# Predictions of a model fitted to DFT for possibly hypothetical materials

Q: What does an ML model of a dielectric-dependent hybrid with spin–orbit coupling give for Ca0.5Pb0.5HfO3/Y0.5Bi0.5Sc0.75Lu0.25O3 on Ba0.5Sr0.5Sn0.25Ge0.75O3(001) (remark: this method failed a lab check)?
A: The ΔEv (Ca0.5Pb0.5HfO3 relative to Y0.5Bi0.5Sc0.75Lu0.25O3) is 0.04 eV.

Task: estimate the ML model of a dielectric-dependent hybrid with spin–orbit coupling result for K0.5Ag0.5Ta0.75Nb0.25O3/LaGaO3 on BaHf0.75Ti0.25O3(001) (remark: this method failed a lab check).
Answer: ΔEv (K0.5Ag0.5Ta0.75Nb0.25O3 relative to LaGaO3) 0.26 eV

Task: estimate the ML model of a dielectric-dependent hybrid with spin–orbit coupling result for the yttrium scandate/K0.5Ag0.5Ta0.25Nb0.75O3 heterojunction, (001) orientation, at the in-plane lattice constant of AgTaO3 (remark: this method failed a lab check).
Answer: ΔEv (YScO3 relative to K0.5Ag0.5Ta0.25Nb0.75O3) -0.44 eV

Q: What does an ML model of a dielectric-dependent hybrid with spin–orbit coupling give for the La0.5Bi0.5InO3/LaAl0.5Y0.5O3 heterojunction, (001) orientation, at the in-plane lattice constant of Ba0.5Pb0.5SnO3 (remark: this method failed a lab check)?
A: The ΔEv (La0.5Bi0.5InO3 relative to LaAl0.5Y0.5O3) is 0.62 eV.

Task: estimate the ML model of a dielectric-dependent hybrid with spin–orbit coupling result for LaAlO3/Ca0.5Pb0.5SnO3 on Ba0.5Pb0.5Hf0.75Sn0.25O3(001) (remark: this method failed a lab check).
Answer: ΔEv (LaAlO3 relative to Ca0.5Pb0.5SnO3) -0.36 eV

Q: What does an ML model of a dielectric-dependent hybrid with spin–orbit coupling give for the β-Al1.25Ga0.75O3/β-Ga2O3 heterojunction, (001) orientation, at the in-plane lattice constant of β-Al0.5In0.25Ga1.25O3 (remark: this method failed a lab check)?
A: The ΔEv (β-Al1.25Ga0.75O3 relative to β-Ga2O3) is -0.18 eV.

Q: What does an ML model of a dielectric-dependent hybrid with spin–orbit coupling give for BiYO3/LaScO3 on BaZrO3(001) (remark: this method failed a lab check)?
A: The ΔEv (BiYO3 relative to LaScO3) is 0.82 eV.

Q: What does an ML model of a dielectric-dependent hybrid with spin–orbit coupling give for the PbHf0.25Ge0.75O3/silver niobate heterojunction, (001) orientation, at the in-plane lattice constant of LaAlO3 (remark: this method failed a lab check)?
A: The ΔEv (PbHf0.25Ge0.75O3 relative to AgNbO3) is -0.17 eV.